# Values estimated by a neural network for materials that may not exist (not first-principles results)

ML-DFT (r2SCAN) run on monoclinic Bi2Ba2O2Se3 in No. 12 finished: electron band mass = 0.4 mₑ
ML-r²SCAN+U run on triclinic Cr8Mg3SrF48 in No. 2 finished: electron band mass = 21 mₑ
ML-DFT (r2SCAN) run on hexagonal Mn2CaSrS2O2 in No. 186 finished: electron band mass = 1.6 mₑ
ML-DFT (r2SCAN) run on monoclinic PaRbAsO5 in No. 15 finished: electron band mass = 6 mₑ
ML-r²SCAN+rVV10 run on tetragonal Rb5Cs2O2Cl3 in No. 139 finished: electron band mass = 0.4 mₑ
ML-r²SCAN+U run on BaMo2O4 in Fd-3m finished: electron band mass = 0.5 mₑ
ML-r²SCAN+U run on SrMnFe3B2O12 in P21/m finished: electron band mass = 6 mₑ
ML-DFT (r2SCAN) run on LuGeSbO6 in P312 finished: electron band mass = 0.4 mₑ
ML-r²SCAN+rVV10 run on monoclinic AcYS4 in No. 12 finished: electron band mass = 0.6 mₑ
ML-DFT (r2SCAN) run on CdGaSb3 in Pna21 finished: electron band mass = 0.21 mₑ
ML-DFT (r2SCAN) run on orthorhombic GaNaCaC2O7 in No. 35 finished: electron band mass = 0.7 mₑ
ML-r²SCAN+rVV10 run on rhombohedral Ca3K2F8 in No. 146 finished: electron band mass = 0.6 mₑ
ML-DFT (r2SCAN) run on Na3LiPt2O6 in C2/m finished: electron band mass = 1.8 mₑ
ML-r²SCAN, without spin-orbit coupling, over all directions run on monoclinic ScGe3N5 in No. 4 finished: electron band mass = 0.4 mₑ
ML-DFT (r2SCAN) run on hexagonal H6SrO4 in No. 186 finished: electron band mass = 0.5 mₑ
ML-r²SCAN+rVV10 run on monoclinic TlSbRu2Se6 in No. 4 finished: electron band mass = 0.9 mₑ
ML-r²SCAN+rVV10 run on monoclinic Ca6N3As in No. 9 finished: electron band mass = 0.3 mₑ
ML-DFT (r2SCAN) run on Cr7Os9S18 in C2/m finished: electron band mass = 4 mₑ
ML-DFT (r2SCAN) run on K2Sn2Ge2O7 in P-3m1 finished: electron band mass = 0.6 mₑ
ML-r²SCAN+U run on TiSnPb2F12 in C2/c finished: electron band mass = 16 mₑ
ML-HSE06 + spin-orbit coupling run on rhombohedral Ra3SiO7 in No. 167 finished: electron band mass = 1.1 mₑ
ML-r²SCAN+rVV10 run on monoclinic Sn2ZnSiO5 in No. 4 finished: electron band mass = 0.8 mₑ
ML-DFT (r2SCAN) run on monoclinic MoLa3O6 in No. 14 finished: electron band mass = 2.4 mₑ
ML-DFT (r2SCAN) run on CuHgBeAlTe4 in I-4 finished: electron band mass = 0.25 mₑ